trigonal ScCuSb (space group No. 156)
functional: ML-r²SCAN
rms Fermi velocity: 4.9 ×10⁵ m/s

orthorhombic Na3Li4AgN8O16 (space group No. 43)
functional: ML-r²SCAN
largest thickness coupling k2: 0.4 %

film of K3OI(100) [Pm-3m] on MgTiO3(10-14) [R-3], lattice match 2
functional: ML-r²SCAN+rVV10
interface dipole: -2.8 eV

GeO2 (space group Pbcn), interstitial Li
functional: ML-r²SCAN with HSE06 band edges
remark: further charges may be stable
transition level below conduction band (+1/0): 0.0 eV

CsLiSO4 (space group P21/c)
functional: ML-r²SCAN shifted to the HSE06 gap
direct absorption at 589 nm: 0 per μm

orthorhombic Ba5ZnAg2Sb4As6Pb6 (space group No. 25)
functional: ML-r²SCAN
net moment: 0.00 μB/atom

cubic dicopper sulfide (space group No. 224)
functional: ML-r²SCAN
total infrared intensity: 88 km/mol

orthorhombic Ca6Au5Sb (space group No. 71)
functional: ML-r²SCAN
rms Fermi velocity: 5.5 ×10⁵ m/s

monoclinic Li4ScCd2Sn2S10 (space group No. 8)
functional: ML-r²SCAN + spin-orbit coupling
r2SCAN gap with the coupling: 0.4 eV

monoclinic Ag2CdSnTe3S (space group No. 8), temp. 300 K
functional: ML-r²SCAN+rVV10
frequency below which heat is carried (50%): 20 cm-1

orthorhombic Nb3MnNi4 (space group No. 47)
functional: ML-r²SCAN
elastic constant (C66): 106 GPa

monoclinic RbCO2N4 (space group No. 15)
functional: ML-r²SCAN shifted to the HSE06 gap
refractive index at 589 nm (along c): 1.9

orthorhombic potassium ethanedioate (space group No. 55), (111) facet, from the bulk band edges
functional: ML-r²SCAN
electron affinity: 2.1 eV

KBa8Ga2Rh3 (space group P4/nmm)
functional: ML-r²SCAN
sunlight absorbed by an opaque piece: 51 %

tetragonal Sn3As2Cu (space group No. 139)
functional: ML-r²SCAN
interband ε2 (5 eV): 4.1

hexagonal Mg4Zr13InAg4 (space group No. 189)
functional: ML-r²SCAN
rms Fermi velocity: 2.1 ×10⁵ m/s

cubic Ba3Ca6ZnRh3 (space group No. 225)
functional: ML-r²SCAN+rVV10
net moment: 0.03 μB/atom

Ni11Ag6Si (space group P-3)
functional: ML-r²SCAN
cohesive energy: 4.0 eV/atom

tetragonal Mg4TeSe2S (space group No. 121), V_S, growth conditions most conducive to defect formation
functional: ML-r²SCAN+rVV10 with HSE06 band edges
remark: further charges may be stable
formation energy with Fermi level at valence band top (charge -1): 4.9 eV

rhombohedral GdGaFe2Bi4O12 (space group No. 148)
functional: ML-r²SCAN+U
density: 8.7 g/cm³

monoclinic C8H15NSr2 (space group No. 15)
functional: ML-r²SCAN+rVV10 shifted to the HSE06 gap
efficiency of an ideal solar cell 0.5 μm thick by direct absorption: 0 %

rhombohedral Ba2AsCl (space group No. 166), temp. 300 K
functional: ML-r²SCAN+rVV10
median free path (heat carriers): 13 nm

monoclinic K3Y2AcSe6 (space group No. 12)
functional: ML-r²SCAN+rVV10
hydrostatic bulk modulus: 38 GPa

Zn3OS2 (space group Cc), S on Zn's site, in the growth that favours it most
functional: ML-r²SCAN+rVV10 with HSE06 band edges
remark: further charges may be stable
formation energy with Fermi level at valence band top (charge +2): 2.2 eV

Co4Ru7Si6 (space group Im-3m)
functional: ML-r²SCAN
sunlight absorbed by an opaque piece: 41 %

GaAlTe3 (space group Cc)
functional: ML-r²SCAN + spin-orbit coupling
valence spin splitting coefficient α: 0.269 eV Å

orthorhombic InAl5Rh6 (space group No. 65)
functional: ML-r²SCAN
lowest plasma frequency: 4.4 eV

triclinic W4Pd2Cr3 (space group No. 1)
functional: ML-r²SCAN
volume: 15 Å³/atom

orthorhombic Cs16Mg7NiSe16 (space group No. 65)
functional: ML-r²SCAN+rVV10
zero point energy: 21 meV/atom

monoclinic ZnIrSnCl5 (space group No. 15)
functional: ML-r²SCAN+rVV10 shifted to the HSE06 gap
refractive index at 589 nm: 2.3

rhombohedral Mg3Al2C3 (space group No. 166)
functional: ML-r²SCAN
Young's modulus: 205 GPa

hexagonal La2PdRuTa2 (space group No. 187)
functional: ML-r²SCAN
interband ε2 (0.5 eV): 68